# Predictions of a model fitted to DFT for known or invented materials (not first-principles results)

## AlRhV2O8 in Pnnm
ML-r2SCAN+U results
bulk modulus B: 104 GPa

## Ta(110)/monolayer MoSi₂N₄ junction
ML-r2SCAN+rVV10 with HSE06 band edges results
remark: this method failed a lab check
electron Schottky barrier: 0.61 eV

## amorphous W48Bi42Se10 oxide
ML-r2SCAN with HSE06's shift results
remark: a learned potential made the glass; this method failed a lab check
predicted optical band gap (Tauc): 3.83 eV

## Ga2SiTe in I-42d
ML-r2SCAN+rVV10 results
direction-averaged phonon thermal conductivity of the isotopically pure crystal at room temperature from the Boltzmann transport equation with r2SCAN: 12.9 W m⁻¹ K⁻¹